Task: estimate the ML-r2SCAN+rVV10 with HSE06 band edges result for LiF (100) (Fm-3m)/AlAs (110) (F-43m).
Answer: valence-band edge of LiF above that of AlAs -5.99 eV

Task: estimate the ML-r2SCAN+rVV10 with HSE06 band edges result for Mg2NF (001) (I4_1/amd)/Cu2CdGeSe4 (001) (I-42m).
Answer: valence-band edge of Mg2NF above that of Cu2CdGeSe4 -0.68 eV

Task: estimate the ML-r2SCAN+rVV10 with HSE06 band edges result for La2TiO5 (001) (Pnma)/YScO3 (001) (Pnma).
Answer: valence-band edge of La2TiO5 above that of YScO3 -0.49 eV

Q: What does ML-r2SCAN+rVV10 with HSE06 band edges give for R-3c NaNO3(0001) on Fm-3m CaF2(110)?
A: The valence-band edge of NaNO3 above that of CaF2 is 1.45 eV.